Estimates for ideal, clean interfaces

compound & method & work of interfacial separation [J m⁻²] \\
\hline
Co2B(110) on Ti2AlN(0001) & ML-r2SCAN+rVV10 & 5.6 \\